Formula	Space group	Theory	Remark	Result
Li2ScIn2	R-3m	ML-r2SCAN meta-GGA	-	plasma frequency ωp 3.79 eV
K(110) on TiO2(101) (anatase structure)	-	ML-r²SCAN+rVV10 with HSE06 band edges	-	Schottky barrier height for electrons -0.04 eV
F-43m GaP(110)/I-42d ZnGeAs2(110) heterojunction	-	ML-r²SCAN+rVV10 with HSE06 band edges	-	valence band step from ZnGeAs2 to GaP -0.59 eV
P-3m1 PtTe2(0001) contact on F-43m CdS(100)	-	ML-r²SCAN+rVV10 with HSE06 band edges	this method failed a lab check	Schottky barrier height for electrons 0.90 eV